BiIrF8 (P21/c) | ML-HSE06+D3 | ΔHf: -1.89 eV atom⁻¹
Cs₉Sc₃Pa₄N₂O₂₄ (Pm, #6) | ML-r2SCAN | ΔHf: -2.66 eV atom⁻¹